Q: What does ML-r²SCAN+rVV10 give for InTe₂₄Tl₃ (space group P3̄1m)?
A: The plasma frequency is 1.9 eV.